Throughout this document, values are a machine-learned model's estimates of what the named functional would produce, not calculations or measurements. Some random noise has been added.

ML-predicted r2SCAN+rVV10 | the interface between Rh(111) and monoclinic tungsten trioxide-type WO3(010) containing 6.3 atoms/nm² of B (remark: this method failed a lab check: a work of adhesion's change between two substrates) | interfacial work of separation | about 1.42 J/m2
At the ML-predicted HSE06 level, the defect-pair binding energy for the Pt_Y substitutional defect and the Nb interstitial side by side in Y2O3 (Ia-3) (remark: all defects neutral) is about 5.9 eV.
[ML-predicted r2SCAN] The best-site segregation energy for S occupying one Si site sitting between the Zr (hcp) film and the Si(111) surface (remark: an idealized interface) is -3.3 eV.
We consider the first-neighbour pair formed by the Cr-on-Si substitution and N occupying one Si site in silicon, for which the ML-predicted HSE06 pairing energy (isolated neutral defects minus neutral pair, positive if bound) is 2.0 eV.
For a vacancy with three P and one Ge on neighbouring lattice sites in silicon, the total binding energy (energy released on assembling the neutral cluster from isolated neutral defects) expected from ML-predicted HSE06 is 5.4 eV.
Question: For the B interstitial at the interface of Ru on Ge(110) (remark: an idealized interface), what is the dopant segregation energy in ML-predicted r2SCAN? Answer: -4.29 eV.
Estimated capture energy (drop in energy on adding one neutral interstitial to the neutral cluster) for a vacant site bordered by four Sn in substitutional positions in Ge (Fd-3m) with the Ti interstitial attached (ML-predicted HSE06): 2.1 eV.
Modelling the Rh(001)/Sc2O3(110) (bixbyite structure) interface after the addition of 7.3e14 Ti atoms per square centimetre (remark: not checked against measurements) with ML-predicted r2SCAN, one finds that the relaxed work of separation (cost per unit area of detaching the film, with the impurity on the more favourable face) is about 2.3 J/m².
What does ML-predicted HSE06 give for the pairwise binding energy of fluorite CeO2 with one Zr atom in an interstitial position sitting right next to interstitial B (remark: all defects neutral)? 0.5 eV.
The value we adopt for the ML-predicted HSE06 neutral complex binding energy of a defect pair in rhombohedral LaAlO3 with Ge on the La sublattice next to interstitial O is 3.8 eV.
The predicted total neutral-cluster binding energy for a complex of one vacancy and two Se and two As on adjoining lattice sites in Si (Fd-3m), using ML-predicted HSE06, is about 9.0 eV.
The entry for the Mn interstitial at the boundary between Ge(110) and a film of TaC (remark: an idealized interface) records the ML-predicted r2SCAN bulk-to-interface segregation energy as -3.4 eV.
The interfacial work of separation (both surfaces relaxed, impurity retained by the one that binds it more strongly) obtained with ML-predicted r2SCAN+rVV10 for Au(111) bonded to Y2SiO5(-111) (X2 oxyorthosilicate structure) with 1.3e15 atoms/cm² of O in between (remark: this method failed a lab check: a work of adhesion's change between two substrates) is about 0.8 J/m2.
If you need the interstitial trapping energy (energy before capture minus energy after, neutral charge states throughout) for an interstitial Mn atom added to the vacancy-dopant cluster Si4V in Ge (Fd-3m), ML-predicted HSE06 gives 4.4 eV.
For the interstitial binding energy (relative to the existing neutral cluster and a distant neutral interstitial, positive if bound) of Cr at an interstitial site bound to a vacancy decorated with two Ga on adjacent substitutional sites in germanium, ML-predicted HSE06 yields 2.74 eV.
The ML-predicted r2SCAN number for the work of separation (relaxed, with the impurity staying on whichever surface gives the lower energy) of the CuAu(101)-on-Zr-ended aluminium diboride-type ZrB2(0001) interface carrying 2.6 atoms/nm² of F (remark: not checked against measurements) is 2.1 J/m².
Our ML-predicted r2SCAN+rVV10 estimate of the film-substrate work of separation (including relaxation, with the impurity remaining on the surface where it is more stable) for the Fe(110)/Hf-ended orthorhombic perovskite-type SrHfO3(010) interface after the addition of 8.3 atoms/nm² of O (remark: this method failed a lab check: a work of adhesion's change between two substrates) is about 0.9 J/m².
With the ML-predicted r2SCAN functional, the dopant segregation energy (best interface site relative to the semiconductor interior, negative if the interface is preferred) for an extra H atom between lattice sites at the plane of contact between HfRh and Si(001) (remark: an idealized interface) works out to -1.8 eV.
